Estimates for ideal, clean interfaces

According to surrogate r2SCAN+rVV10, P6/mmm VB2(10-12) on P4/nmm BaHCl(001) (remark: this method failed a lab check: work of separation) has a work of interfacial separation of 0.8 J m-2.